These calculated values have been blurred a little, so none is exact

approximate HSE06 gives the nearest-neighbour pair of C occupying one O site and one H atom in an interstitial position in polar orthorhombic HfO2 (remark: the host may rearrange around C_O–H_i(+7); C_O–H_i(+7) may not be converged; C_O–H_i(+5) may not be converged) a thermodynamic +7/+5 level above the valence band of 1.87 eV.
approximate r2SCAN gives germanium migration by the interstitial mechanism in SiC (F-43m) (3C, charge 0) a migration barrier (in all three dimensions) of 1.84 eV.
approximate HSE06 predicts that Ca on the Al sublattice in the first coordination shell of the Y_Al substitutional defect in α-Al2O3 has a binding energy (positive if they attract) (between neutral defects) of -0.07 eV.
approximate HSE06 predicts that a single F interstitial and one F atom in an interstitial position side by side in wurtzite GaN (remark: F_i can rearrange into a lower defect) has a stabilization energy of the pair in F_i(-1) + F_i(0) → F_i–F_i(-1) of 1.82 eV.
approximate HSE06 gives substitutional Al on the Si site in the first coordination shell of C on the Si sublattice in diamond cubic Si (Fd-3m) a binding energy at E_F = the conduction band's bottom of 0.76 eV.
approximate HSE06 predicts that N on the O site paired with Si substituting for Hf in HfZrO4 (Pc) (an ordered alloy) has a ε(+2/-1) referenced to the valence band edge of 1.88 eV.